Learned estimates of DFT results for real and hypothetical materials:

Task: estimate the ML-r2SCANh result for ordered Cd0.4Zn0.6S (Imm2) (remark: without LO-TO splitting).
Answer: maximum zone-center phonon frequency (no LO-TO splitting) 335 cm^-1

Task: estimate the ML-r2SCAN+rVV10 result for Ca5Sn2As6 (Pbam).
Answer: direction-averaged phonon thermal conductivity of the isotopically pure crystal at 300 K from the Boltzmann transport equation with r2SCAN 1.55 W/m·K

Task: estimate the ML-r2SCAN result for a Fe3Co3Si2(201) slab (P-42m).
Answer: HCOO adsorption energy (r2SCAN) -2.21 eV

Q: What does ML-r2SCAN+rVV10 give for amorphous germanium-antimony-tellurium-selenium (32 at.% Ge, 13 at.% Sb, 17 at.% Te and 38 at.% Se) (remark: a learned potential made the glass)?
A: The mass per unit volume is 5.08 g/cm³.